Machine-learning estimates, not calculations

cubic Nb3Sn(100) on top of monoclinic ScTaO4(110) was studied in ML-r2SCAN+rVV10 (remark: this method failed a lab check: work of separation), where its work of separation equals 1.53 J/m².